Estimated by a model fitted to DFT

When Li substituting for Al with Re substituting for Al as its nearest neighbour in θ-Al2O3 is calculated with ML-HSE06 (remark: shallow levels aren't counted), the transition level for +1/0 relative to the VBM is 0.63 eV.